Surrogate-model predictions

When Pt₂Ge₃(100) (Pnma) grown on SrBiO₃(10-1) (P2₁/c) is calculated with estimated r2SCAN+rVV10 (remark: this method failed a lab check: work of separation), the work of separation (WoS) is 2.2 J/m^2.
We ran estimated r2SCAN+rVV10 on C2/m Pt3Si(110) on P-6m2 LiPd(10-11) and found that its work of separation (WoS) is 3 J/m^2.
We ran estimated r2SCAN+rVV10 on Ba₃As₂O₈(01-12) (R-3m) grown on ZnAl₂O₄(110) (Fd-3m) and found that its work of separation (WoS) is 1.7 J/m^2.
We ran estimated r2SCAN+rVV10 on Bi₂MgO₆(100) (P4₂/mnm) grown on BaS(100) (Fm-3m) and found that its work of separation (WoS) is 1.3 J/m^2.
We ran estimated r2SCAN+rVV10 on Fm-3m LaSb(100) on P-3m1 PtS2(0001) (remark: this method failed a lab check: work of separation) and found that its work of separation (WoS) is 0.7 J/m^2.
When TiGe₂(111) (Fddd) grown on Au(111) (Fm-3m) is calculated with estimated r2SCAN+rVV10, the work of separation (WoS) is 1.9 J/m^2.
When Fm-3m Co(110) on P63/mmc Ti2GaC(10-10) is calculated with estimated r2SCAN+rVV10, the work of separation (WoS) is 2.5 J/m^2.
When P21212 Pd7Se4(010) on P42/nmc HfO2(100) is calculated with estimated r2SCAN+rVV10 (remark: this method failed a lab check: work of separation), the work of separation (WoS) is 1.3 J/m^2.
When NiGe(001) (Pnma) grown on HfSi₂(010) (Cmcm) is calculated with estimated r2SCAN+rVV10, the work of separation (WoS) is 3 J/m^2.
When ErAs(100) (Fm-3m) grown on AgScO₂(0001) (R-3m) is calculated with estimated r2SCAN+rVV10 (remark: this method failed a lab check: work of separation), the work of separation (WoS) is 1.7 J/m^2.
We ran estimated r2SCAN+rVV10 on Nb₅B₆(010) (Cmmm) grown on PrHg(110) (Pm-3m) and found that its work of separation (WoS) is 2.9 J/m^2.
We ran estimated r2SCAN+rVV10 on Fm-3m TaN(100) on P6/mmm ZrB2(0001) and found that its work of separation (WoS) is 4.5 J/m^2.
When I4/m Zr5Te4(110) on Fm-3m Li3Sb(110) is calculated with estimated r2SCAN+rVV10 (remark: this method failed a lab check: work of separation), the work of separation (WoS) is 0.7 J/m^2.
We ran estimated r2SCAN+rVV10 on P63/mmc WSe2(0001) on Pmc21 AlGaN2(100) [wurtzite (11-20)] and found that its work of separation (WoS) is 0.4 J/m^2.
We ran estimated r2SCAN+rVV10 on C2/m Ti8Se3(001) on P63/mmc Ru(10-10) and found that its work of separation (WoS) is 4.4 J/m^2.
We ran estimated r2SCAN+rVV10 on NbN(110) (rock salt structure) covered by Be(0001) (remark: this method has passed no lab check, and failed one on pairs that react) and found that its interfacial cleavage energy is 3 J/m^2.